To the reader: each result here is what a machine-learned model estimates the named functional would give, not a calculation or measurement. Some random noise has been added.

The ML-r2SCAN segregation energy (minimum dopant energy over interface sites minus its energy within the semiconductor) for substitutional Se on the Ge site at the junction of RhSi (FeSi type) and Ge(001) (remark: an idealized interface) is -1.9 eV.
Note that the ML-r2SCAN solute segregation energy (energy with the dopant at its preferred interface site less that with it in the semiconductor) for the P_Ge substitutional defect at the plane of contact between YC2 and Ge(111) (remark: an idealized interface) is -1.5 eV.
What does ML-r2SCAN give for the bulk-to-interface segregation energy of a substitutional P atom at the plane of contact between Co and SiGe(110) (remark: an idealized interface)? -1.3 eV.
For the dopant segregation energy (positive if the dopant prefers the semiconductor interior to every interface site) of the Ni interstitial at the Gd/Si(001) interface (remark: an idealized interface), ML-r2SCAN yields -1.8 eV.
The value we adopt for the ML-r2SCAN energy of segregation (dopant at the optimal interface site minus dopant in the semiconductor) of an extra N atom between lattice sites in the interfacial region of RhSb/Si(001) (remark: an idealized interface) is about -1.9 eV.
For the segregation energy (negative when the best interface site is more stable than a site inside the semiconductor) of Sc at an interstitial site placed at the amorphous HfSiO4-on-Si(001) interface (remark: an idealized interface; a learned potential made the glass), ML-r2SCAN yields about -0.93 eV.
For a system consisting of Te occupying one Si site sitting between the CoSi (FeSi type) film and the Si(110) surface (remark: an idealized interface), the ML-r2SCAN dopant segregation energy (best interface site relative to the semiconductor interior, negative if the interface is preferred) is about -1.81 eV.
Note on an extra Pd atom between lattice sites at an interface site in the Cu/Ge(110) stack (remark: an idealized interface): energy of segregation (dopant at the optimal interface site minus dopant in the semiconductor) with ML-r2SCAN is -1.47 eV.
ML-r2SCAN dopant segregation energy (positive if the dopant prefers the semiconductor interior to every interface site) for the Na_i defect in the interfacial region of Sc3Si5 (AlB2 type with ordered vacancies)/Ge(001) (remark: an idealized interface): -1.2 eV.
In this work, the segregation energy per atom (most stable interface position minus a position inside the semiconductor) for S on a host lattice site located at the Si(110)/WGe2 boundary (remark: an idealized interface) at the ML-r2SCAN level is -1.99 eV.
In ML-r2SCAN, the segregation energy per dopant atom associated with the Pt_i defect where Na meets Si(001) (remark: an idealized interface) is -1.9 eV.
Next is the Ta interstitial at the Si(110) face beneath a layer of ScGe (remark: an idealized interface), where ML-r2SCAN puts the dopant segregation energy at -2.97 eV.
ML-r2SCAN | the Mo3P/Si(111) interface with a single Na interstitial (remark: an idealized interface) | interfacial dopant segregation energy | about -0.9 eV
Here the dopant segregation energy for an interface between Ru (hcp) and Ge(111) containing the Ni_i defect (remark: an idealized interface) is given by ML-r2SCAN as -1.0 eV.
Our ML-r2SCAN estimate of the interfacial dopant segregation energy for one Au atom in an interstitial position at the boundary between Ge(111) and a film of TiGe2 (remark: an idealized interface) is -1.9 eV.
